Machine-learning estimates for possibly hypothetical materials (not first-principles results).

Calculations on Mg3Tl2FeCu3F17 [P-1] with ML-r2SCAN+U yield an estimated energy gap of 1.3 eV.

With ML-r2SCAN meta-GGA, we obtain for Ba2NiRhIn6 [C2/m] an estimated energy gap of 0.0 eV.

Calculations on Ba2RbScO6 [Fm-3m] with ML-r2SCAN meta-GGA yield an estimated energy gap of 0.7 eV.

With ML-r2SCAN meta-GGA, we obtain for LaSn6 [Pm-3] an estimated energy gap of 0.0 eV.

Calculations on Nb3Fe2Ru [P4/mmm] with ML-r2SCAN meta-GGA yield an estimated energy gap of 0.0 eV.

With ML-r2SCAN+rVV10, we obtain for AuIn3Te5 [C222] an estimated energy gap of 0.4 eV.

Calculations on Cs6Nb3Ni3Cu2Pd2As10 [P-4m2] with ML-r2SCAN meta-GGA yield an estimated energy gap of 0.0 eV.

Calculations on Y6Hf2Si2Ir2Rh5 [C222] with ML-r2SCAN meta-GGA yield an estimated energy gap of 0.0 eV.

With ML-r2SCAN meta-GGA, we obtain for YbIrGa6 [P4/mmm] an estimated energy gap of 0.0 eV.

Calculations on Na2Nd2YBi2S3 [R3m] with ML-r2SCAN meta-GGA (remark: 4f levels left out) yield an estimated energy gap of 0.0 eV.

With ML-r2SCAN meta-GGA, we obtain for La3YIr2 [C2/m] an estimated energy gap of 0.0 eV.

With ML-r2SCAN+rVV10, we obtain for TlNbH2Br8 [P-1] an estimated energy gap of 1.5 eV.

With ML-r2SCAN meta-GGA, we obtain for NaCaCr2O6 [R32] an estimated energy gap of 0.0 eV.

With ML-r2SCAN meta-GGA, we obtain for Ti2Mn9Te2As7 [R-3m] an estimated energy gap of 0.0 eV.

Calculations on TbMgIr [P-62m] with ML-r2SCAN meta-GGA (remark: 4f levels left out) yield an estimated energy gap of 0.0 eV.

Calculations on ordered Cs0.5Li0.5AmO2 [Cmcm] with ML-r2SCAN meta-GGA yield an estimated energy gap of 0.0 eV.

With ML-r2SCAN meta-GGA, we obtain for LaDyMn2Ge4Ru2 [Cmm2] (remark: 4f levels left out) an estimated energy gap of 0.0 eV.

Calculations on V3CoRu2 [P4/mmm] with ML-r2SCAN meta-GGA yield an estimated energy gap of 0.0 eV.

Calculations on ordered MgZr0.5Ti0.5O3 [Fm-3m] with ML-r2SCAN meta-GGA yield an estimated energy gap of 2.9 eV.

Calculations on HfLi7Sb2 [I4/mmm] with ML-r2SCAN meta-GGA yield an estimated energy gap of 0.0 eV.

Calculations on NbTi3Se6 [Cmmm] with ML-r2SCAN meta-GGA yield an estimated energy gap of 0.0 eV.

Calculations on Mo10S19 [Pmc21] with ML-r2SCAN+rVV10 yield an estimated energy gap of 0.6 eV.

With ML-r2SCAN meta-GGA, we obtain for Gd3ScO6 [Cmc21] an estimated energy gap of 4.1 eV.

Calculations on Sr2ZnRuO6 [P21/c] with ML-r2SCAN meta-GGA yield an estimated energy gap of 0.0 eV.

Calculations on TiPoO4 [I41/a] with ML-r2SCANh yield an estimated energy gap of 3.5 eV.

With ML-r2SCAN+rVV10, we obtain for Bi3MnO7 [C2221] an estimated energy gap of 0.0 eV.

Calculations on C12H24Br2FeN24O6 [P-1] with ML-r2SCAN+rVV10 yield an estimated energy gap of 1.2 eV.

Calculations on GaBiTe8MoPt [P2/m] with ML-r2SCAN+rVV10 yield an estimated energy gap of 0.0 eV.

With ML-r2SCAN+rVV10, we obtain for Tm2InTe [P4/mmm] (remark: 4f levels left out) an estimated energy gap of 0.0 eV.

With ML-r2SCAN meta-GGA, we obtain for Rh2GaSi [P4/mmm] an estimated energy gap of 0.0 eV.

Calculations on RbBa3Ca12Hf16O48 [Fm-3] with ML-r2SCAN meta-GGA yield an estimated energy gap of 0.0 eV.

With ML-r2SCAN+rVV10, we obtain for ZrSc3Te2S [P21/m] an estimated energy gap of 0.0 eV.